Surrogate-model predictions

Within ML-predicted HSE06, the tungsten–niobium complex (W_Hf–Nb_Si) in hafnon (hafnium(IV) silicate) is found to have a binding energy (positive if they attract) (between neutral defects) of 0.77 eV.

The vacancy–sodium complex (V_O–Na_Zr) in HfZrO4 (hafnium zirconate) (space group Pc) (ordered alloy) was studied in surrogate HSE06, where its binding energy (positive if they attract) (Na_Zr(-3) + v_O(-2) → Na_Zr–v_O(-5)) equals -0.43 eV.

A vacancy of O next to interstitial N in monoclinic HfO2 (space group P21/c) was studied in ML-estimated HSE06, where its binding energy (positive if they attract) (v_O(+2) + N_i(+3) → v_O–N_i(+5)) equals -0.52 eV.

The lutetium–aluminum complex (Lu_Zn–Al_Ga) in InGaZnO4 (indium gallium zinc oxide) (space group P2/m) (ordered alloy) was studied in surrogate HSE06, where its binding energy (positive if they attract) (Fermi level at the conduction band's bottom) equals 0.05 eV.

The hydrogen–chlorine complex (H_i–Cl_N) in wurtzite gallium mononitride (space group P6_3mc) was studied in surrogate HSE06, where its binding energy (positive if they attract) (Fermi level at mid-gap) equals -0.76 eV.

Within surrogate HSE06, the chromium–silicon complex (Cr_i–Si_Zn) in wurtzite zinc monoxide is found to have a binding energy (positive if they attract) (Fermi level at the conduction band's bottom) of 0.19 eV.

The sodium–nitrogen complex (Na_i–N_i) in baddeleyite (zirconium(IV) oxide) was studied in ML-estimated HSE06, where its binding energy (positive if they attract) (N_i(+2) + Na_i(+1) → N_i–Na_i(+3)) equals -0.1 eV.

The oxygen–silver complex (O_i–Ag_Al) in α-aluminum(III) oxide (space group R-3c) was studied in surrogate HSE06, where its binding energy (positive if they attract) (Ag_Al(+1) + O_i(+1) → Ag_Al–O_i(+2)) equals 0.7 eV.

The hydrogen–phosphorus complex (H_i–P_C) in diamond (carbon) was studied in ML-HSE06, where its binding energy (positive if they attract) (P_C(+1) + H_i(-1) → P_C–H_i(0)) equals 1.49 eV.

La on Ge's site next to Ti on Ge's site in alpha-quartz GeO2 (space group P3121) was studied in ML-estimated HSE06, where its binding energy (positive if they attract) (La_Ge(0) + Ti_Ge(0) → La_Ge–Ti_Ge(0)) equals 0.49 eV.

Within estimated HSE06, the vacancy–bismuth complex (V_Si–Bi_C) in 4H-carborundum is found to have a binding energy (positive if they attract) (Fermi level at mid-gap) of 4.78 eV.

Within ML-predicted HSE06, Cd on Al's site next to Mo on Al's site in wurtzite AlN (space group P63mc) is found to have a binding energy (positive if they attract) (Cd_Al(-1) + Mo_Al(-1) → Cd_Al–Mo_Al(-2)) of -0.33 eV.

The lithium–phosphorus complex (Li_i–P_Se) in 2H-tungsten(IV) selenide (space group P6_3/mmc) was studied in surrogate HSE06, where its binding energy (positive if they attract) (Fermi level at the valence band's top) equals 0.42 eV.

Within ML-estimated HSE06, the zinc–calcium complex (Zn_Si–Ca_Si) in beta-trisilicon tetranitride (space group P6_3/m) is found to have a binding energy (positive if they attract) (Ca_Si(+1) + Zn_Si(0) → Ca_Si–Zn_Si(+1)) of 1.35 eV.

Within ML-HSE06, the phosphorus–boron complex (P_O–B_Si) in low quartz (silicon(IV) oxide) is found to have a binding energy (positive if they attract) (B_Si(+1) + P_O(+3) → B_Si–P_O(+4)) of 5.32 eV.

The zinc–iodine complex (Zn_Si–I_Si) in c-elemental silicon was studied in ML-HSE06, where its binding energy (positive if they attract) (I_Si(+2) + Zn_Si(-2) → I_Si–Zn_Si(0)) equals 2.61 eV.

K on Mo's site next to Se on S's site in 2H-MoS2 (space group P63/mmc) was studied in ML-HSE06, where its binding energy (positive if they attract) (K_Mo(-2) + Se_S(0) → K_Mo–Se_S(-2)) equals 0.08 eV.

The copper–cobalt complex (Cu_i–Co_i) in BN (boron nitride) (space group F-43m) was studied in ML-HSE06, where its binding energy (positive if they attract) (Co_i(0) + Cu_i(0) → Co_i–Cu_i(0)) equals 1.94 eV.

Within surrogate HSE06, the titanium–arsenic complex (Ti_Cd–As_Cd) in sphalerite-type cadmium(II) telluride is found to have a binding energy (positive if they attract) (As_Cd(0) + Ti_Cd(0) → As_Cd–Ti_Cd(0)) of 0.29 eV.

The tellurium–phosphorus complex (Te_O–P_In) in bixbyite diindium trioxide was studied in ML-predicted HSE06, where its binding energy (positive if they attract) (P_In(+2) + Te_O(0) → P_In–Te_O(+2)) equals 1.03 eV.

Within ML-predicted HSE06, the hydrogen–manganese complex (H_i–Mn_Ti) in tetragonal strontium titanium trioxide (space group I4/mcm) is found to have a binding energy (positive if they attract) (Mn_Ti(+1) + H_i(+1) → Mn_Ti–H_i(+2)) of 0.05 eV.

Within ML-estimated HSE06, the hydrogen–titanium complex (H_i–Ti_Ca) in CaF2 (calcium difluoride) (space group Fm-3m) is found to have a binding energy (positive if they attract) (Fermi level at the conduction band's bottom) of 0.11 eV.

Within ML-HSE06, Te on Ge's site next to interstitial Ni in diamond-cubic Ge (space group Fd-3m) is found to have a binding energy (positive if they attract) (Te_Ge(+2) + Ni_i(0) + e⁻ → Te_Ge–Ni_i(+1)) of -0.01 eV.

Within ML-predicted HSE06, Sr on Be's site next to a vacancy of Be in wurtzite BeO (space group P63mc) is found to have a binding energy (positive if they attract) (Sr_Be(0) + v_Be(-2) → Sr_Be–v_Be(-2)) of 0.97 eV.

Within ML-estimated HSE06, the phosphorus–lithium complex (P_O–Li_Zr) in zircon (ZrSiO4) is found to have a binding energy (positive if they attract) (Li_Zr(-3) + P_O(+5) → Li_Zr–P_O(+2)) of 5.53 eV.

Within ML-predicted HSE06, the zirconium–hafnium complex (Zr_In–Hf_In) in zinc blende indium monophosphide (space group F-43m) is found to have a binding energy (positive if they attract) (between neutral defects) of -0.29 eV.

The lithium–hafnium complex (Li_Ga–Hf_Ga) in CuAu-type InGaAs2 (ordered alloy) was studied in ML-predicted HSE06, where its binding energy (positive if they attract) (Hf_Ga(+1) + Li_Ga(-2) → Hf_Ga–Li_Ga(-1)) equals 0.62 eV.